Surrogate-model predictions (not simulated directly).

Calculations on ScPt2Ge [Cmcm] with ML-r²SCAN yield a cell volume per atom of 17 Å³/atom. With ML-r²SCAN+rVV10, we obtain for trigonal C6H18Br2N18NiO4 [P3, trigonal] a cell volume per atom of 10.0 Å³/atom. With ML-r²SCAN+rVV10, we obtain for monoclinic Ga2K3As3 [P2_1/m, monoclinic] a cell volume per atom of 27 Å³/atom. Calculations on orthorhombic Sc7Ag8YB16 [Pca2_1, orthorhombic] with ML-r²SCANh yield a cell volume per atom of 12 Å³/atom.